These calculated values have been blurred a little, so none is exact

* CuAu-type InGaAs2, V_As vacancy paired with a vacancy on the gallium site, an ordered alloy: approximate HSE06 (remark: v_Ga can rearrange into a lower defect) binding energy for v_As(+1) + v_Ga(-3) → v_As–v_Ga(-2) 2.04 eV
* rock-salt MgO, Ga on Mg's site next to N on O's site: approximate HSE06 stabilization energy of the pair in Ga_Mg(+1) + N_O(+1) → Ga_Mg–N_O(+2) -0.61 eV
* wurtzite GaN (P63mc), In_Ga-Li_Ga pair: approximate HSE06 binding energy for In_Ga(0) + Li_Ga(-2) → In_Ga–Li_Ga(-2) -0.27 eV
* monoclinic ZrO2, N on O's site next to Si on Zr's site: approximate HSE06 (remark: the host may rearrange around N_O–Si_Zr(+7); N_O–Si_Zr(+7) may not be converged) charge-conserving binding energy for N_O(+5) + Si_Zr(+1) + h⁺ → N_O–Si_Zr(+7) 2.06 eV
* polar orthorhombic HfO2, Sr on Hf's site next to Sr on Hf's site: approximate HSE06 pair binding energy for a Fermi level at mid-gap -0.82 eV
* diamond cubic Si (Fd-3m), As_Si-C_Si complex: approximate HSE06 binding energy (positive if they attract) (Fermi level at mid-gap) -0.53 eV
* germanium, extra O atom between lattice sites in the first coordination shell of As on the Ge sublattice: approximate HSE06 binding energy of the complex formed via As_Ge(+1) + O_i(0) → As_Ge–O_i(+1) 0.3 eV
* beta-Si3N4, V_N-V_Si pair: approximate HSE06 (remark: v_Si can rearrange into a lower defect) binding energy (positive if they attract) (v_N(+2) + v_Si(0) → v_N–v_Si(+2)) 4.29 eV
* bixbyite Y2O3, single H interstitial and one Al atom in place of a host Y atom side by side: approximate HSE06 binding energy (positive if they attract) (Al_Y(+1) + H_i(+1) → Al_Y–H_i(+2)) 0.04 eV
* HfZrO4 (Pc), C_O substitutional defect next to the Ta_Hf substitutional defect, an ordered alloy: approximate HSE06 reaction energy gain for C_O(-2) + Ta_Hf(-1) → C_O–Ta_Hf(-3) 0.67 eV
* cassiterite (SnO2), substitutional Ta on the Sn sublattice paired with substitutional Zn on the Sn sublattice: approximate HSE06 binding energy of the pair in charge state -1 1.67 eV
* α-quartz SiO2, Al_Si-Cu_i complex: approximate HSE06 (remark: the host may rearrange around Al_Si–Cu_i(-2); the host may rearrange around Cu_i(-1)) binding energy associated with Al_Si(-1) + Cu_i(-1) → Al_Si–Cu_i(-2) -0.67 eV
* zinc-blende GaP (F-43m), H_i interstitial beside a Si_Ga substitution: approximate HSE06 fixed-charge binding energy (q = 0) 1.18 eV
* α-Al2O3, N on the O sublattice immediately neighbouring the N_O substitutional defect: approximate HSE06 charge-neutral pair binding energy 1.27 eV
* crystalline InGaZnO4, with Ga and Zn ordered in rows, Sn_Ga-W_In complex: approximate HSE06 (remark: Sn_Ga–W_In(+2) can rearrange into a lower defect) binding energy (Fermi level at the conduction band's bottom) -0.22 eV
* zinc-blende SiGe (F-43m), nearest-neighbor pair of Sb at a Si site and P at a Si site, an ordered alloy: approximate HSE06 (remark: P_Si(+1) can rearrange into a lower defect) binding energy (positive if they attract) (P_Si(+1) + Sb_Si(+1) + e⁻ → P_Si–Sb_Si(+1)) 0.12 eV
* bulk hexagonal BN, Be-on-B substitution and one Be atom in place of a host B atom side by side: approximate HSE06 binding energy (positive if they attract) (Be_B(0) + Be_B(0) + h⁺ → Be_B–Be_B(+1)) 0.32 eV
* bixbyite In2O3, substitutional N on the O site in the first coordination shell of Si on the In sublattice: approximate HSE06 (remark: the host may rearrange around N_O–Si_In(+2)) binding energy of the complex formed via N_O(+1) + Si_In(+1) → N_O–Si_In(+2) 0.66 eV
* diamond, first-neighbour pair formed by B substituting for C and the As_C substitutional defect: approximate HSE06 binding energy with the Fermi level at mid-gap 1.26 eV
* tetragonal SrTiO3, Al_Ti substitution paired with a missing O atom: approximate HSE06 (remark: sensitive to the host's soft mode; the perfect host can distort, which the reference lacks) binding energy when E_F lies at the conduction band's bottom -0.13 eV
* 2H-MoS2, nearest-neighbour configuration of a single Cl atom replacing S and W at a site normally held by Mo: approximate HSE06 neutral-state association energy 0.05 eV
* wurtzite ZnO (P63mc), Ag on the Zn site paired with a S atom occupying an O site: approximate HSE06 (remark: Ag_Zn–S_O(+5) can rearrange into a lower defect; Ag_Zn–S_O(+5) has rearranged away from the named sites; the host may rearrange around Ag_Zn–S_O(+5); Ag_Zn–S_O(+5) may not be converged; the host may rearrange around S_O(+2)) binding energy at E_F = the valence band's top 4.43 eV
* wurtzite BeO (P63mc), empty Be lattice site and a vacancy left by a missing Be atom on neighbouring sites: approximate HSE06 (remark: v_Be–v_Be can rearrange into a lower defect) binding energy of the pair in charge state -1 0.54 eV
* bixbyite Sc2O3, Mg occupying one Sc site directly beside the Mg-on-Sc substitution: approximate HSE06 (remark: the host may rearrange around Mg_Sc–Mg_Sc(+1); the host may rearrange around Mg_Sc(+1)) defect-pair binding energy for Mg_Sc(0) + Mg_Sc(+1) → Mg_Sc–Mg_Sc(+1) 0.99 eV
* monoclinic Ga2O3, V_Ga defect and one F atom in place of a host O atom on neighbouring sites: approximate HSE06 (remark: the host may rearrange around v_Ga(-2); v_Ga can rearrange into a lower defect) complex binding energy, F_O(+1) + v_Ga(-2) → F_O–v_Ga(-1) 2.26 eV
* zinc-blende CdTe (F-43m), one Ag atom in place of a host Cd atom and As occupying one Te site side by side: approximate HSE06 (remark: the host may rearrange around Ag_Cd–As_Te(0); the host may rearrange around As_Te(+1)) complex binding energy, Ag_Cd(-1) + As_Te(+1) → Ag_Cd–As_Te(0) 0.68 eV
* zinc-blende ZnTe, vacancy on the Zn sublattice as a nearest neighbour of an interstitial H atom: approximate HSE06 neutral binding energy 1.83 eV
* orthorhombic Si2N2O, vacancy of O next to a vacancy of Si: approximate HSE06 (remark: v_O–v_Si(-4) may not be converged; v_Si(-4) may not be converged; v_Si can rearrange into a lower defect) pair binding energy for a Fermi level at the conduction band's bottom -0.16 eV
* rhombohedral LaAlO3, Ca_La-N_O complex: approximate HSE06 stabilization energy of the pair in Ca_La(-1) + N_O(+4) → Ca_La–N_O(+3) 1.87 eV
* 3C-SiC (F-43m), vacancy left by a missing Si atom in the first coordination shell of a vacancy left by a missing Si atom: approximate HSE06 (remark: v_Si–v_Si(-2) can rearrange into a lower defect; v_Si can rearrange into a lower defect) association energy for v_Si(-1) + v_Si(-1) → v_Si–v_Si(-2) -0.86 eV
* zinc-blende GaSb, Be replacing a Ga atom paired with Zn on the Ga site: approximate HSE06 E_B (neutral) -0.34 eV
* hafnon, HfSiO4, phosphorus substituting for silicon paired with the silicon vacancy: approximate HSE06 (remark: P_Si–v_Si(+1) can rearrange into a lower defect; P_Si–v_Si can rearrange into a lower defect; v_Si(0) can rearrange into a lower defect; v_Si can rearrange into a lower defect) binding energy (positive if they attract) (P_Si(+1) + v_Si(0) → P_Si–v_Si(+1)) -0.17 eV